Q: What does ML-r2SCAN meta-GGA give for tetragonal VPd12Cl3 [No. 123]?
A: The formation enthalpy is -0.20 eV atom⁻¹.

Q: What does ML-r²SCAN+U and HSE06 give for trigonal Ba3Si3(TeO6)(PO4)2 [No. 150]?
A: The low-frequency dielectric constant is 10.2.

Q: What does ML-r²SCAN+rVV10 give for Si and Y on each other's sites in triclinic Cs2LuYSi2S8 [No. 1] (charge: 0)?
A: The E_f (close antisite pair) is 2.60 eV.

Task: estimate the ML-HSE06 hybrid DFT result for trigonal Gd2MgO4 [No. 164].
Answer: formation enthalpy -3.23 eV atom⁻¹

Task: estimate the ML-r²SCAN+U result for the (100) monoclinic Li4MnGeO6 surface [No. 5].
Answer: E_surf 1.11 J/m²

Task: estimate the ML-HSE06 hybrid DFT result for tetragonal TlSn2Br5 [No. 140].
Answer: predicted band gap 3.02 eV

Task: estimate the ML-r²SCAN+rVV10 result for tetragonal MgHg2ZnS4 [No. 121] (temperature: 300).
Answer: isotope-pure κph at room temperature, averaged over directions (BTE, r2SCAN) 1.19 W/(m·K)

Task: estimate the ML-r²SCAN with HSE06's shift result for amorphous Cu43Si32Al25 oxide (remark: a learned potential made the glass; this method failed a lab check).
Answer: predicted Tauc band gap 4.17 eV

Task: estimate the ML-r²SCAN with HSE06 band edges result for V_Se in monoclinic Cu2TiSe3 [No. 12] (at the allowed chemical potentials that minimize its formation energy) (remark: further charges may be stable).
Answer: formation energy (EF = Eg/2) 2.13 eV

Task: estimate the ML-r2SCAN meta-GGA result for V_Al^0 in tetragonal Al2Sb [No. 139] (Al-rich chemical potentials).
Answer: defect formation enthalpy ΔHf -0.17 eV

Q: What does ML-r2SCAN meta-GGA give for a BaLu/a-ZrO2 stack (remark: a learned potential made the glass)?
A: The unrelaxed W_sep is 3.35 J/m².

Task: estimate the ML model of a dielectric-dependent hybrid+SOC result for a BiScO3/PbGeO3 heterostructure, strained to PbGeO3 (001) (remark: this method failed a lab check).
Answer: valence-band offset (first layer minus the second layer) 0.26 eV

Task: estimate the ML-r²SCAN+rVV10 result for melt-quenched amorphous Zn–Hf–Zr–O (22.4 at.% Zn, 10.6 at.% Hf, 7.8 at.% Zr and 59.2 at.% O) (remark: a learned potential made the glass).
Answer: mass density 6.80 g/cm³

Task: estimate the ML-r2SCAN meta-GGA result for the (103) tetragonal ScHfCN surface [No. 123].
Answer: work function 3.61 eV

Task: estimate the ML-r2SCAN meta-GGA result for the (010) surface of Ba3Ti6Zn3Sn3Au4 [Imm2].
Answer: E_surf 0.91 J/m²

Q: What does ML-r2SCAN meta-GGA give for tetragonal Mn2AlSi [No. 123]?
A: The modulus of elasticity in shear is 88 GPa.